Output of a DFT surrogate for materials that may not exist:

[ML-HSE] Au2O5TiZr (Cm, No. 8), (010) slab, from the bulk band edges: ionisation energy = 5.70 eV
[ML-HSE06 with spin–orbit coupling] GaAs/Cd0.1875Mg0.8125S on AlAs0.25P0.75(110) (remark: this method failed a lab check): valence-band edge of GaAs above that of Cd0.1875Mg0.8125S = 2.36 eV
[ML-r²SCAN] a-SiO2/a-HfO2 heterostructure with a ternary oxide interlayer of 75 cation% Rb and 25 cation% Eu (remark: a learned potential made the glass; this method failed a lab check; the HfO2 is largely crystalline): ΔV_th = -1.808 V
[ML-PBEsol with spin–orbit coupling] La3O (P63/mmc): ρ(300 K) = 112 μΩ·cm